* Fddd TiGe₂ (111) on P3̄m1 HfSe₂ (0001): ML-r²SCAN+rVV10 with HSE06 band edges (remark: this method failed a lab check) n-SBH 0.2 eV
* P42/mnm RuO2(100) on I41/a CaZnF4(001): ML-r²SCAN+rVV10 with HSE06 band edges (remark: this method failed a lab check) n-SBH 3.2 eV
* Im3̄m W (110) on Fm3̄m MgO (100): ML-r²SCAN+rVV10 with HSE06 band edges (remark: this method failed a lab check) n-SBH 3.2 eV
* Pm-3m SrTl(110) on P-43m Cu3TaS4(100): ML-r²SCAN+rVV10 with HSE06 band edges (remark: this method failed a lab check) n-SBH 0.6 eV
* Fm3̄m ScAs (100) on R3̄m Bi₂Te₂Se (0001): ML-r²SCAN+rVV10 with HSE06 band edges (remark: this method failed a lab check) n-SBH -0.7 eV
* Cmcm TiSi2(001) on R-3m RbErS2(0001): ML-r²SCAN+rVV10 with HSE06 band edges (remark: this method failed a lab check; 4f levels left out) n-SBH 3.0 eV
* Pm3̄m HoHg (100) on P4₂/mnm RuIn₃ (100): ML-r²SCAN+rVV10 with HSE06 band edges (remark: this method failed a lab check; 4f levels left out) n-SBH 0.3 eV
* Fm3̄m Fe₃Si (100) on I4̄2d CuAlTe₂ (110), fit 2: ML-r²SCAN+rVV10 with HSE06 band edges (remark: this method failed a lab check) n-SBH 1.3 eV